Machine-learning estimates, not calculations

face-centered cubic Pt(100) on top of tetragonal FePt(101) was studied in surrogate r2SCAN+rVV10, where its work per unit area to separate the interface into two free surfaces equals 4.15 J/m².
Within surrogate r2SCAN+rVV10, L12 ThRh₃(100) on top of body-centered cubic V(100) is found to have a work per unit area to separate the interface into two free surfaces of 7.14 J/m².
Pm-3m PrMg(111) on Pm-3m HfIr3(111) was studied in surrogate r2SCAN+rVV10, where its work per unit area to separate the interface into two free surfaces equals 3.72 J/m².
P63/mcm Hf5Ge3(10-10) on Pm-3m SrTl(110) was studied in surrogate r2SCAN+rVV10, where its work per unit area to separate the interface into two free surfaces equals 2.2 J/m².
Within surrogate r2SCAN+rVV10, C11b TaNi₂(001) on top of cubic AlAs(110) (remark: this method failed a lab check: work of separation) is found to have a work per unit area to separate the interface into two free surfaces of 2.84 J/m².
tetragonal Ta₂Se(001) on top of orthorhombic Al₄CO₄(010) was studied in surrogate r2SCAN+rVV10 (remark: this method failed a lab check: work of separation), where its work per unit area to separate the interface into two free surfaces equals 0.23 J/m².
Within surrogate r2SCAN+rVV10, orthorhombic Ni₃B(010) on top of tetragonal MoSi₂(110) is found to have a work per unit area to separate the interface into two free surfaces of 4.87 J/m².
Within surrogate r2SCAN+rVV10, monoclinic As₂Te₃(201) on top of chalcopyrite AgGaTe₂(110) is found to have a work per unit area to separate the interface into two free surfaces of 0.25 J/m².